Estimates, from a fitted model

# ML-estimated volume per atom [Å^3]; ML-estimated formation enthalpy [eV/atom]; ML-estimated Debye temperature [K]
LiYS2: 20.5 -2.12 353
HCaAsAl2O6: 12.15 -2.66 465
Ca3BP3O12: 11.78 -3.08 573
As22Ba13Ge6Sn8: 29.5 -0.74 215
CaSb2H2O5: 13.92 -1.70 278
Li2CdBr4: 25.6 -1.51 175
Na3Bi2P3O3F18: 13.68 -2.71 282
K2CdCl4: 28.9 -1.91 197